Crystal & Space group & Case & Functional & Result \\
\hline
monoclinic AgSnSbTe3 & P21/m & (001) surface, from the bulk band edges & ML-r²SCAN+rVV10 & valence band maximum below the vacuum level 4.65 eV \\
Ru in Ta at 900 K & - & - & ML-r2SCAN & ΔG_seg at grain boundaries -0.43 eV \\